# Surrogate-model predictions (not calculations)

When monoclinic Ag2Tl2ZrS4 (space group C2/m, #12) is calculated with ML-DFT (r2SCAN), the mean electron mass is 0.6 electron masses.
When triclinic Cs4VW2I4Cl10 (space group P1, #1) is calculated with ML-r2SCAN+U+rVV10, the mean electron mass is 12 electron masses.
When tetragonal Na3UO4 (space group I4/mmm, #139) is calculated with ML-r2SCAN+U, the mean electron mass is 4 electron masses.
We ran ML-DFT (r2SCAN) on ZnHgSe2 (space group Pmc21) and found that its mean electron mass is 0.07 electron masses.
We ran ML-r2SCAN+U on HgCuF4 (space group I4/mcm) and found that its mean electron mass is 0.6 electron masses.
When monoclinic SrY(OH)4·H2O (space group P2/c, #13) is calculated with ML-DFT (r2SCAN), the mean electron mass is 0.5 electron masses.
We ran ML-r2SCAN+rVV10 on rhombohedral RbCs3Tl4Br8 (space group R-3m, #166) and found that its mean electron mass is 0.5 electron masses.
We ran ML-r2SCAN+rVV10 on orthorhombic Ca3Cd2O5 (space group Immm, #71) and found that its mean electron mass is 0.3 electron masses.